amorphous W74Ti26 oxide | ML-r2SCAN meta-GGA (remark: a learned potential made the glass) | static dielectric constant: 13.7
amorphous As59Al26Hf15 oxide | ML-r2SCAN meta-GGA (remark: a learned potential made the glass) | static dielectric constant: 8.6
non-crystalline Ge37In8Se32Te23 | ML-r2SCAN meta-GGA (remark: a learned potential made the glass) | static dielectric constant: 23.1
amorphous Al70Si30 oxide | ML-r2SCAN meta-GGA (remark: a learned potential made the glass) | static dielectric constant: 7.01
non-crystalline 56ZrO2–27HfO2–9SiO2–8TiO2 (mol%) | ML-r2SCAN meta-GGA (remark: a learned potential made the glass) | static dielectric constant: 20.3
amorphous Sn70Ga24Si6 oxide | ML-r2SCAN meta-GGA (remark: a learned potential made the glass) | static dielectric constant: 13.4
non-crystalline Ge39Se23Te38 | ML-r2SCAN meta-GGA (remark: a learned potential made the glass) | static dielectric constant: 20.5
non-crystalline Si40S35Se25 | ML-r2SCAN meta-GGA (remark: a learned potential made the glass) | static dielectric constant: 5.71
non-crystalline Te19S81 | ML-r2SCAN meta-GGA (remark: a learned potential made the glass) | static dielectric constant: 9.1
amorphous Al63P29Sr8 oxide | ML-r2SCAN meta-GGA (remark: a learned potential made the glass) | static dielectric constant: 6.66
non-crystalline Ge49In21Te23S7 | ML-r2SCAN meta-GGA (remark: a learned potential made the glass) | static dielectric constant: 29.2
amorphous Si82Mg18 oxynitride with 43% N | ML-r2SCAN meta-GGA (remark: a learned potential made the glass) | static dielectric constant: 7.11
non-crystalline 41.2Al2O3–34.2Y2O3–24.6SrO (mol%) | ML-r2SCAN meta-GGA (remark: a learned potential made the glass) | static dielectric constant: 12.9
non-crystalline 98HfO2–2SiO2 (mol%) | ML-r2SCAN meta-GGA (remark: a learned potential made the glass) | static dielectric constant: 18.9
non-crystalline 53.8HfO2–36.3MgO–9.9B2O3 (mol%) | ML-r2SCAN meta-GGA (remark: a learned potential made the glass) | static dielectric constant: 14.1
non-crystalline Ge18Sb25Se42Te15 | ML-r2SCAN meta-GGA (remark: a learned potential made the glass) | static dielectric constant: 23.9
amorphous Hf65Al27Y8 oxynitride with 22% N | ML-r2SCAN meta-GGA (remark: a learned potential made the glass) | static dielectric constant: 18.5
non-crystalline 51ZrO2–30TiO2–19MgO (mol%) | ML-r2SCAN meta-GGA (remark: a learned potential made the glass) | static dielectric constant: 22.9
non-crystalline As41S59 | ML-r2SCAN meta-GGA (remark: a learned potential made the glass) | static dielectric constant: 8.9
non-crystalline 92.1TiO2–4.7Al2O3–3.1GeO2 (mol%) | ML-r2SCAN meta-GGA (remark: a learned potential made the glass) | static dielectric constant: 27.7
non-crystalline 83La2O3–17Lu2O3 (mol%) | ML-r2SCAN meta-GGA (remark: a learned potential made the glass) | static dielectric constant: 24.5
non-crystalline 90.1SiO2–6.6P2O5–3.3Al2O3 (mol%) | ML-r2SCAN meta-GGA (remark: a learned potential made the glass) | static dielectric constant: 3.95
non-crystalline Ge27Te55S18 | ML-r2SCAN meta-GGA (remark: a learned potential made the glass) | static dielectric constant: 19.9
amorphous Al41Zn32Sb27 oxide | ML-r2SCAN meta-GGA (remark: a learned potential made the glass) | static dielectric constant: 11.8